Surrogate-model predictions

ML-estimated HSE06 gives an O vacancy neighboring substitutional N on the O site in baddeleyite-type hafnium dioxide (remark: shallow levels aren't counted) a (0/1−) level relative to the valence band maximum of 4.38 eV. ML-estimated HSE06 predicts that Cl on N's site next to P on Si's site in Si2N2O (Cmc21) (remark: shallow levels aren't counted) has a (1−/2−) level relative to the valence band maximum of 6.05 eV.